ML estimates for possibly hypothetical materials (not simulated directly)

Compound  Space group  Functional  Reflectivity below the band gap
Pa4Ti2SiO16  P-421m  ML-r2SCAN  0.14
orthorhombic Ni3TeS3O4  Pmm2  ML-HSE06  0.19
cubic TbSbS  P2_13  ML-HSE06  0.30
monoclinic CrMg2Ba4H12O14  P2_1/c  ML-r²SCAN+U and HSE06  0.07
YScTl2WSe7  R3c  ML-r2SCAN  0.27
monoclinic ordered Cs0.5Na0.5CeP2O7  P2_1  ML-HSE06  0.057
cubic ordered Zn0.75Hg0.25Te  P-43m  ML-HSE06  0.23
monoclinic VFeZnCl4  C2/m  ML-r²SCAN+U and HSE06  0.10